A fitted model's guesses for real and hypothetical materials.

formula	method	remark	interfacial work of separation [J/m²]
cubic PbSe(111)/WC-type MoP(10-10) interface, coincidence cell 3	ML-r2SCAN+rVV10	this method failed a lab check	0.52
Pnma Ca3SiO(100) on R-3m NaHF2(11-20)	ML-r2SCAN+rVV10	this method failed a lab check	0.89